These calculated values have been blurred a little, so none is exact

monoclinic hafnium oxide (P21/c), vacancy on the oxygen sublattice complexed with a vacancy on the oxygen sublattice by approximate HSE06 → Eb (isolated defects minus complex) for Fermi level at the host's own trapped hole's level -0.92 eV
HZO (Pc), carbon replacing oxygen complexed with nitrogen replacing oxygen, ordered alloy structure by approximate HSE06 (remark: a level of C_O–N_O may be missing) → Eb (isolated defects minus complex) for (C_O–N_O) (q = 0) from C_O (q = +1) + N_O (q = -1) 1.27 eV